Machine-learning estimates (not first-principles results):

compound  method  remark  work of separation (WoS) [J/m²]
P213 CoSi(100) on Fd-3m ScNi2(100)  ML-r2SCAN+rVV10  this method failed a lab check  3.89
Cu$_2$CdSnS$_4$(001)/TaO$_2$(100) interface  ML-r2SCAN+rVV10  this method failed a lab check  0.49
Pnma SrIn2O4(001) on Pnma CuPS2(001)  ML-r2SCAN+rVV10  this method failed a lab check  0.69
CaO(100)/ScAs(100) interface  ML-r2SCAN+rVV10  this method failed a lab check  0.72
Si(100)/YVO$_4$(100) interface  ML-r2SCAN+rVV10  this method failed a lab check  1.12
Al$_5$C$_3$N(0001)/RbBr(100) interface  ML-r2SCAN+rVV10  this method failed a lab check  0.27
Fm-3m Al(100) on P63/mmc SrAgP(10-10)  ML-r2SCAN+rVV10  this method failed a lab check  1.12
cubic C(110)/CaMoO$_4$(112) interface  ML-r2SCAN+rVV10  this method failed a lab check  0.89
I4/mcm BaTe2(112) on I4/mmm Bi2O2Te(112)  ML-r2SCAN+rVV10  this method failed a lab check  0.76
CdSnAs$_2$(101)/Mg$_2$Si(111) interface  ML-r2SCAN+rVV10  this method failed a lab check  0.84
CeO$_2$(110)/SrTiO$_3$(110) interface, lattice match 2  ML-r2SCAN+rVV10  this method failed a lab check  1.18
Bi$_3$Se$_4$(0001)/TmAu(111) interface  ML-r2SCAN+rVV10  this method failed a lab check  2.77
CsO(011)/Ca$_2$GeO$_4$(010) interface, lattice match 2  ML-r2SCAN+rVV10  this method failed a lab check  0.51
I4/mmm K2HgO2(001) on Fm-3m LaN(100)  ML-r2SCAN+rVV10  this method failed a lab check  0.55
LaPt$_2$(100)/TiN(100) interface, lattice match 2  ML-r2SCAN+rVV10  this method failed a lab check  1.75
PtSi(100)/WC(10$\bar{1}$0) interface, lattice match 2  ML-r2SCAN+rVV10  this method failed a lab check  3.33
P42/mnm CoGa3(100) on C2/m NbSb2(20-1)  ML-r2SCAN+rVV10  this method failed a lab check  1.77
LuIr$_2$(110)/Sr$_3$Ti$_2$O$_7$(001) interface  ML-r2SCAN+rVV10  this method failed a lab check  1.83
ZnSe(110)/Si$_2$N$_2$O(110) interface  ML-r2SCAN+rVV10  this method failed a lab check  0.75
AuSn(0001)/WS$_2$(0001) interface  ML-r2SCAN+rVV10  this method failed a lab check  0.50
InGaP$_2$(001) [zincblende (100)]/Bi$_2$Te$_2$Se(0001) interface  ML-r2SCAN+rVV10  this method failed a lab check  0.37
ScAl$_3$N$_4$(010) [wurtzite (11-20)]/GaSe(0001) [P6$_3$/mmc] interface  ML-r2SCAN+rVV10  this method failed a lab check  0.35
Ni$_3$Ge(111)/As$_2$O$_5$(101) interface  ML-r2SCAN+rVV10  this method failed a lab check  1.56
Pd$_2$Si(10$\bar{1}$0)/LuNbO$_4$(010) interface  ML-r2SCAN+rVV10  this method failed a lab check  0.88